Q: What does ML-HSE06 with spin–orbit coupling give for the interface of Al0.0625Ga0.9375As0.75Sb0.25 with Al0.8125Ga0.1875As0.75Sb0.25, pseudomorphic on InP(001) (remark: this method failed a lab check)?
A: The barrier height for holes going from the first layer to the second layer is 0.38 eV.

Task: estimate the ML-HSE06 with spin–orbit coupling result for the interface of ZnCdSe (Zn content 37.5%) with AlGaAs (Al content 87.5%), pseudomorphic on GaSb(001) (remark: this method failed a lab check).
Answer: barrier height for holes going from the first layer to the second layer -0.64 eV

Q: What does ML-HSE06 with spin–orbit coupling give for the interface of Ge with Al0.5Ga0.5As0.75Sb0.25, pseudomorphic on GaAs(110) (remark: this method failed a lab check)?
A: The barrier height for holes going from the first layer to the second layer is 0.47 eV.

Task: estimate the ML-HSE06 with spin–orbit coupling result for the interface of CdS0.25Se0.0625Te0.6875 with CdMgTe (Cd content 12.5%), pseudomorphic on CdTe(001) (remark: this method failed a lab check).
Answer: barrier height for holes going from the first layer to the second layer 0.46 eV

Task: estimate the ML-HSE06 with spin–orbit coupling result for the interface of Al0.125Ga0.875As0.5625Sb0.4375 with In0.0625Al0.75Ga0.1875As, pseudomorphic on InP(110) (remark: this method failed a lab check).
Answer: barrier height for holes going from the first layer to the second layer 0.61 eV

Q: What does ML-HSE06 with spin–orbit coupling give for the interface of ZnCdSe (Zn content 56.25%) with MgSSe (Se content 62.5%), pseudomorphic on InP(001) (remark: this method failed a lab check)?
A: The barrier height for holes going from the first layer to the second layer is 0.98 eV.

Task: estimate the ML-HSE06 with spin–orbit coupling result for the interface of InGaAs (In content 87.5%) with In0.125Al0.8125Ga0.0625As0.375P0.625, pseudomorphic on In0.625Al0.375As(001) (remark: this method failed a lab check).
Answer: barrier height for holes going from the first layer to the second layer 0.45 eV

Task: estimate the ML-HSE06 with spin–orbit coupling result for the interface of In0.0625Al0.125Ga0.8125As0.75P0.25 with In0.125Al0.3125Ga0.5625P, pseudomorphic on GaAs(001) (remark: this method failed a lab check).
Answer: barrier height for holes going from the first layer to the second layer 0.37 eV

Task: estimate the ML-HSE06 with spin–orbit coupling result for the interface of GaAsSb (Sb content 25%) with Si, pseudomorphic on Al0.375Ga0.625As(001) (remark: this method failed a lab check).
Answer: barrier height for holes going from the first layer to the second layer 0.47 eV

Q: What does ML-HSE06 with spin–orbit coupling give for AlP0.25Sb0.75/Hg0.3125Mg0.6875Se on GaAs(110) (remark: this method failed a lab check)?
A: The barrier height for holes going from the first layer to the second layer is 1.43 eV.

Q: What does ML-HSE06 with spin–orbit coupling give for In0.375Ga0.625As0.3125P0.6875/Al0.6875Ga0.3125As on AlP(001) (remark: this method failed a lab check)?
A: The barrier height for holes going from the first layer to the second layer is 0.12 eV.

Q: What does ML-HSE06 with spin–orbit coupling give for the interface of In0.6875Ga0.3125As0.5625Sb0.4375 with InPSb (Sb content 50%), pseudomorphic on In0.125Ga0.875Sb(110) (remark: this method failed a lab check)?
A: The barrier height for holes going from the first layer to the second layer is 0.09 eV.